Estimates for ideal, clean interfaces

| Crystal | Theory | Remark | Result |
|---|---|---|---|
| monoclinic Ni5Ge3 (110)/orthorhombic NiSi (011) | estimated r2SCAN+rVV10 | - | work of interfacial separation 3.33 J/m² |
| Cu(001) on W-ended WC(0001) (tungsten carbide structure) | estimated r2SCAN+rVV10 | this method has passed no lab check, and failed one on pairs that react | work of separation (WoS) 4.48 J/m² |
| cubic Mo3Ga (110)/cubic Lu2Ti2O7 (110) | estimated r2SCAN+rVV10 | this method failed a lab check: work of separation | work of interfacial separation 1.71 J/m² |
| P42/mmc PtS(112) on I4/mmm Ba2ZnN2(101) | estimated r2SCAN+rVV10 | - | work of interfacial separation 1.22 J/m² |
| hexagonal WC (10-11)/TaN (10-10) (P-62m) | estimated r2SCAN+rVV10 | - | work of interfacial separation 4.76 J/m² |
| kesterite Cu2ZnGeTe4 (100)/cubic NaBr (100) | estimated r2SCAN+rVV10 | - | work of interfacial separation 0.17 J/m² |
| Fm-3m Ca(111) on P-3m1 SnSe2(0001) | estimated r2SCAN+rVV10 | this method failed a lab check: work of separation | work of interfacial separation 2.88 J/m² |
| cubic Co2MnSi (111)/hcp Os (0001) | estimated r2SCAN+rVV10 | - | work of interfacial separation 4.73 J/m² |
| α-MoB (001)/sillenite Bi12SiO20 (100) | estimated r2SCAN+rVV10 | this method failed a lab check: work of separation | work of interfacial separation 1.4 J/m² |
| cubic YZn (110)/rhombohedral Ni3S2 (10-11) | estimated r2SCAN+rVV10 | - | work of interfacial separation 2.47 J/m² |
| cubic ZrN (100)/orthorhombic SrCO3 (101) | estimated r2SCAN+rVV10 | this method failed a lab check: work of separation | work of interfacial separation 0.92 J/m² |
| β-WP2 (010)/α-ThSiO4 (110) | estimated r2SCAN+rVV10 | this method failed a lab check: work of separation | work of interfacial separation 1 J/m² |